# ML estimates for possibly hypothetical materials

formula; symmetry; case; theory; remark; defect formation energy at the valence band maximum (q = +1) [eV]
silicon diphosphide; Pbam; oxygen dopant on a phosphorus site, at the chemical potential limit most favorable to the defect; ML-r²SCAN+rVV10 with HSE06 band edges; further charges may be stable; 1.52
barium magnesium fluoride; Cmc21; scandium dopant on a magnesium site, at the chemical potential limit most favorable to the defect; ML-r²SCAN with HSE06 band edges; further charges may be stable; -5.85